Surrogate-model predictions

{"formula": "wurtzite ZnO", "case": "-2 state of Mo_Zn + V_Zn complex", "xc": "ML-r2SCAN", "migration barrier [eV]": 1.44}